Estimates for ideal, clean interfaces

crystal; theory; remark; result
orthorhombic AlInN2 (010) [wurtzite (10-10)]/tetragonal BaMoO4 (101) interface; ML-predicted r2SCAN+rVV10; -; ideal work of separation (W_sep) 0.73 J m-2
Pm-3m VRh3(100) on Im-3m V(100); ML-predicted r2SCAN+rVV10; -; ideal work of separation (W_sep) 5.01 J m-2
tetragonal V3B2 (100)/cubic AlAs (110) interface; ML-predicted r2SCAN+rVV10; this method failed a lab check: work of separation; ideal work of separation (W_sep) 3.32 J m-2
hexagonal NiSb (10-10)/orthorhombic AgCuS (001) interface; ML-predicted r2SCAN+rVV10; this method failed a lab check: work of separation; ideal work of separation (W_sep) 1.34 J m-2
hexagonal Pd2Ge (10-10)/cubic Laves phase MgCu2 (100) interface; ML-predicted r2SCAN+rVV10; -; ideal work of separation (W_sep) 2.85 J m-2
Fm-3m Al(111) on Fm-3m CsF(100); ML-predicted r2SCAN+rVV10; this method failed a lab check: work of separation; ideal work of separation (W_sep) 0.25 J m-2
ε-GaSe (0001)/zircon-type ZrSiO4 (100) interface; ML-predicted r2SCAN+rVV10; -; ideal work of separation (W_sep) 0.28 J m-2
tetragonal Sn (110)/cubic YB6 (110) interface; ML-predicted r2SCAN+rVV10; -; ideal work of separation (W_sep) 1.54 J m-2
orthorhombic Ag2O3 (010)/cubic SrO (100) interface; ML-predicted r2SCAN+rVV10; -; ideal work of separation (W_sep) 1.8 J m-2
I4/mcm Ta2Si(112) on P-3m1 BaMg2As2(0001); ML-predicted r2SCAN+rVV10; this method failed a lab check: work of separation; ideal work of separation (W_sep) 1.76 J m-2
tetragonal Ca2ZnN2 (001)/orthorhombic GeAsSe (001) interface; ML-predicted r2SCAN+rVV10; -; ideal work of separation (W_sep) 0.53 J m-2
tetragonal Ni2B (211)/cubic CoSi2 (110) interface; ML-predicted r2SCAN+rVV10; -; ideal work of separation (W_sep) 4.15 J m-2
hexagonal Ta2AlC (0001)/rhombohedral LaAlO3 (10-14) interface; ML-predicted r2SCAN+rVV10; this method failed a lab check: work of separation; ideal work of separation (W_sep) 2.02 J m-2
face-centered cubic Pt (111)/Chevrel-phase Mo3Te4 (01-12) interface; ML-predicted r2SCAN+rVV10; -; ideal work of separation (W_sep) 1.51 J m-2
NaCl-type ThP (100)/rhombohedral KErTe2 (10-14) interface; ML-predicted r2SCAN+rVV10; this method failed a lab check: work of separation; ideal work of separation (W_sep) 0.77 J m-2
P42/mnm CrO2(110) on R-3m LaCuO2(01-12); ML-predicted r2SCAN+rVV10; this method failed a lab check: work of separation; ideal work of separation (W_sep) 1.68 J m-2
orthorhombic ZnGeN2 (010)/hexagonal AlN (10-10) interface; ML-predicted r2SCAN+rVV10; -; ideal work of separation (W_sep) 2.25 J m-2
hexagonal Ti (0001)/tetragonal Co2B (211) interface; ML-predicted r2SCAN+rVV10; -; ideal work of separation (W_sep) 5.37 J m-2
Pm-3n Nb3Ge(110) on P-4m2 AlInAs2(100) [zincblende (110)]; ML-predicted r2SCAN+rVV10; this method failed a lab check: work of separation; ideal work of separation (W_sep) 3.08 J m-2
orthorhombic PbBi2S4 (001)/tetragonal BiOCl (001) interface; ML-predicted r2SCAN+rVV10; -; ideal work of separation (W_sep) 0.29 J m-2
Cu (001)/delafossite-type PdCoO2 (01−12) stack; ML-predicted r2SCAN+rVV10; this method has passed no lab check, and failed one on pairs that react; separation work 2.28 J m-2
monoclinic Ba2ZnO3 (001)/chalcopyrite MgGeP2 (001) interface; ML-predicted r2SCAN+rVV10; -; ideal work of separation (W_sep) 1.44 J m-2
tetragonal ZnP2 (001)/cubic GaP (110) interface; ML-predicted r2SCAN+rVV10; -; ideal work of separation (W_sep) 0.61 J m-2
I4/mmm CsAuCl3(001) on I-42d SiO2(100); ML-predicted r2SCAN+rVV10; -; ideal work of separation (W_sep) 0.69 J m-2
hexagonal Mg (10-10)/trigonal TiTe2 (0001) interface; ML-predicted r2SCAN+rVV10; -; ideal work of separation (W_sep) 0.83 J m-2
hexagonal BeO (0001)A/rhombohedral KLaTe2 (0001) interface; ML-predicted r2SCAN+rVV10; -; ideal work of separation (W_sep) 0.47 J m-2
tetragonal MoO2 (100)/monoclinic As2Te3 (001) interface; ML-predicted r2SCAN+rVV10; this method failed a lab check: work of separation; ideal work of separation (W_sep) 0.32 J m-2
R-3c AlF3(11-20) on I4/mcm SrS2(112); ML-predicted r2SCAN+rVV10; -; ideal work of separation (W_sep) 0.82 J m-2
rhombohedral LiPb (10-11)/cubic Laves phase LuIr2 (100) interface; ML-predicted r2SCAN+rVV10; -; ideal work of separation (W_sep) 2.52 J m-2
R-3m Bi(01-15) on Im-3m W(111); ML-predicted r2SCAN+rVV10; -; ideal work of separation (W_sep) 2.67 J m-2
D8m W5Si3 (100)/body-centered cubic V (110) interface; ML-predicted r2SCAN+rVV10; -; ideal work of separation (W_sep) 3.88 J m-2
Cmcm LaRh(010) on I4/m Nb5Se4(110); ML-predicted r2SCAN+rVV10; -; ideal work of separation (W_sep) 1.27 J m-2